Surrogate-model predictions

monoclinic HfO2 (space group P21/c), N on O's site next to a vacancy of O / ML-DFT-HSE06 / binding energy ((N_O–V_O)⁴⁺ formed from N_O²⁺ + V_O²⁺, energy cost of separating the pair): -0.38 eV
Si (elemental silicon), defect pair of cobalt in an interstitial position and chromium in an interstitial position / surrogate DFT-HSE06 / binding energy ((Coᵢ–Crᵢ)⁺ formed from Coᵢ⁰ + Crᵢ⁺, energy cost of separating the pair): 0.58 eV
cubic calcium difluoride, defect pair of lutetium on the calcium site and oxygen on the fluorine site / surrogate DFT-HSE06 (remark: shallow levels aren't counted) / (0/2-) level relative to the valence band maximum: 9.42 eV
4H-carborundum, defect pair of selenium on the silicon site and oxygen in an interstitial position / estimated DFT-HSE06 / binding energy ((Se_Si–Oᵢ)²⁺ formed from Se_Si²⁺ + Oᵢ⁰, energy cost of separating the pair): 0.33 eV
AlN (aluminium nitride), defect pair of tin on the aluminum site and zirconium on the aluminum site / surrogate DFT-HSE06 (remark: shallow levels aren't counted) / acceptor ionization energy (0/-): 4.63 eV
hexagonal La2O3 (space group P-3m1), Hf on La's site next to Sn on La's site / ML-estimated DFT-HSE06 / binding energy ((Hf_La–Sn_La)²⁻ formed from Hf_La⁺ + Sn_La³⁻, energy cost of separating the pair): 0.67 eV
LaAlO₃ (lanthanum aluminium oxide) (space group R3̄c), manganese interstitial migration, rhombohedral, q = 0 / ML-DFT-r2SCAN / migration barrier: 1.24 eV
GaN (gallium mononitride), defect pair of tungsten on the gallium site and sodium in an interstitial position / ML-predicted DFT-HSE06 / binding energy ((W_Ga–Naᵢ)⁴⁺ formed from W_Ga³⁺ + Naᵢ⁺, energy cost of separating the pair): -1.37 eV
baddeleyite (zirconium(IV) oxide), defect pair of sulfur on the oxygen site and copper in an interstitial position / ML-DFT-HSE06 (remark: shallow levels aren't counted) / (8+/6+) level relative to the valence band maximum: 0.65 eV
GaAs (gallium monoarsenide), defect pair of calcium on the gallium site and carbon in an interstitial position / ML-estimated DFT-HSE06 (remark: shallow levels aren't counted) / (+/0) level relative to the valence band maximum: 0.38 eV
alpha-quartz SiO2 (space group P3221), Sr on Si's site next to interstitial Na / ML-estimated DFT-HSE06 (remark: shallow levels aren't counted) / acceptor ionization energy (0/-): 2.37 eV
beta-gallium sesquioxide (space group C2/m), defect pair of indium on the gallium site and cobalt in an interstitial position / estimated DFT-HSE06 / binding energy ((In_Ga–Coᵢ)⁺ formed from In_Ga⁰ + Coᵢ⁺, energy cost of separating the pair): -0.01 eV
CdTe (space group F-43m), Ar migration by the interstitial mechanism, zinc-blende, charge 0 / estimated DFT-HSE06 / migration barrier: 0.8 eV
h-boron nitride, defect pair of chlorine on the nitrogen site and oxygen on the nitrogen site / ML-estimated DFT-HSE06 / binding energy ((Cl_N–O_N)⁻ formed from Cl_N⁻ + O_N⁰, energy cost of separating the pair): 1.85 eV
rutile (titanium(IV) oxide), defect pair of beryllium on the titanium site and strontium on the titanium site / ML-DFT-HSE06 / binding energy ((Be_Ti–Sr_Ti)²⁻ formed from Be_Ti²⁻ + Sr_Ti⁰, energy cost of separating the pair): 1.2 eV
bixbyite In2O3 (space group Ia-3), Ca on In's site next to Zn on In's site / surrogate DFT-HSE06 / binding energy (neutral defects, energy cost of separating the pair): 1.09 eV
sapphire (aluminum(III) oxide), defect pair of carbon on the aluminum site and lithium on the aluminum site / ML-DFT-HSE06 (remark: shallow levels aren't counted) / (2-/3-) level relative to the valence band maximum: 5.87 eV
ZnO (zinc monoxide), defect pair of cadmium on the zinc site and silicon on the zinc site / ML-predicted DFT-HSE06 / binding energy (neutral defects, energy cost of separating the pair): 0.16 eV
tetragonal SrTiO3 (space group I4/mcm), As on Sr's site next to Mg on Ti's site / ML-estimated DFT-HSE06 / binding energy ((As_Sr–Mg_Ti)³⁻ formed from As_Sr⁻ + Mg_Ti²⁻, energy cost of separating the pair): 0.1 eV
cubic yttrium sesquioxide (space group Ia3̄), defect pair of germanium on the yttrium site and molybdenum on the yttrium site / estimated DFT-HSE06 (remark: shallow levels aren't counted) / (3+/2+) level relative to the valence band maximum: 2.44 eV
ZnSe (zinc monoselenide), defect pair of arsenic on the selenium site and copper in an interstitial position / ML-predicted DFT-HSE06 / binding energy (neutral defects, energy cost of separating the pair): 2.72 eV
Ge (germanium), defect pair of a substitutional phosphorus dopant and nickel in an interstitial position / surrogate DFT-HSE06 / binding energy (E_F at the VBM, energy cost of separating the pair): 0.02 eV
zinc-blende InP (space group F-43m), Cl on P's site next to interstitial Be / estimated DFT-HSE06 (remark: shallow levels aren't counted) / (4+/2+) level relative to the valence band maximum: 0.19 eV
YF₃ (yttrium(III) fluoride) (space group Pnma), iron interstitial migration, orthorhombic, q = +1 / ML-estimated DFT-HSE06 / migration barrier: 1.19 eV